Q: What does ML-r2SCAN give for crystalline NbN on amorphous SiO2 (remark: a learned potential made the glass; this method failed a lab check)?
A: The effective work function is 3.53 eV.

Q: What does ML-r2SCAN give for Al3Mg deposited on a-HfSiO4 (remark: a learned potential made the glass; this method failed a lab check)?
A: The effective work function is 3.74 eV.